Compound	Space group	Theory	Least unscreened plasma energy over polarisations [eV]
tetragonal Y$_2$Pd$_4$ZnSi$_3$	P$\bar{4}$m2, No. 115	ML-DFT-r2SCAN	3.60
tetragonal Hf$_6$InSn	P4/mmm, No. 123	ML-DFT-r2SCAN	3.10
tetragonal BaLa$_4$Mg$_8$Ag$_7$Au	P4/nmm, No. 129	ML-DFT-r2SCAN	2.50
monoclinic Ca$_3$Zn$_2$B	C2/c, No. 15	ML-DFT-r2SCAN	1.98
monoclinic Li$_8$La$_9$Mg$_{13}$Sn$_{12}$	C2, No. 5	ML-DFT-r2SCAN	1.19
rhombohedral La$_2$AuRu$_{16}$	R3m, No. 160	ML-DFT-r2SCAN	2.37
hexagonal AlCuSn	P6$_3$/mmc, No. 194	ML-DFT-r2SCAN	6.80
hexagonal SmCuTl	P$\bar{6}$2m, No. 189	ML-DFT-r2SCAN	2.10
rhombohedral CaSc$_3$Ni$_4$	R$\bar{3}$m, No. 166	ML-DFT-r2SCAN	4.43
Hf2CuAl	Amm2	ML-DFT-r2SCAN	3.39
Sr2RuSn6	Amm2	ML-DFT-r2SCAN	1.65
monoclinic ErTm$_3$V$_6$Ge$_8$	P2$_1$/c, No. 14	ML-DFT-r2SCAN	1.30
tetragonal VTcRuAu$_5$O$_8$	P4/mmm, No. 123	ML-r2SCAN+U+rVV10	0.95
orthorhombic Ti$_3$WSiB$_7$	Cmcm, No. 63	ML-DFT-r2SCAN	3.29
Ti4CdC2S	P-6m2	ML-DFT-r2SCAN	1.64
tetragonal ordered Sc$_3$Al$_{2.5}$In$_{0.5}$Ga$_5$Zn$_3$	P$\bar{4}$m2, No. 115	ML-DFT-r2SCAN	3.07
trigonal In$_{14}$SbSe$_3$S	P$\bar{3}$, No. 147	ML-r2SCAN+rVV10	3.08
monoclinic La$_{16}$Y$_2$MnAlSi$_2$	C2/m, No. 12	ML-DFT-r2SCAN	1.57
trigonal Sc$_3$NbFe$_6$Al$_2$	P3m1, No. 156	ML-DFT-r2SCAN	1.47
orthorhombic CrVB$_3$	Cmcm, No. 63	ML-DFT-r2SCAN	2.58
orthorhombic Sc$_3$GeN	Cmcm, No. 63	ML-DFT-r2SCAN	1.85
Co2Al2In	P-3m1	ML-DFT-r2SCAN	3.37
AlZr2Se2	I4/mmm	ML-r2SCAN+rVV10	1.79
orthorhombic Zr$_6$Sc$_5$V$_2$AgAu	Cmm2, No. 35	ML-DFT-r2SCAN	1.45
Sc2Sb5	P21/m	ML-r2SCAN+rVV10	1.39
monoclinic Sc$_4$GeAsSe$_2$	P2/m, No. 10	ML-DFT-r2SCAN	3.61
GeScSn2	Amm2	ML-DFT-r2SCAN	4.17
orthorhombic Ti$_2$Al$_4$Zn$_{24}$Ag$_7$Ru$_3$	Cmm2, No. 35	ML-DFT-r2SCAN	2.12
monoclinic Zn$_2$CuSi$_9$Pt$_{15}$	C2/m, No. 12	ML-DFT-r2SCAN	2.66
orthorhombic HfZr$_9$Ta$_3$B$_{18}$C$_2$	Amm2, No. 38	ML-DFT-r2SCAN	3.36
tetragonal ScMg$_3$Ni$_{12}$	P4/mmm, No. 123	ML-DFT-r2SCAN	3.42
trigonal Ag$_3$Cu$_2$	P$\bar{3}$m1, No. 164	ML-DFT-r2SCAN	8.10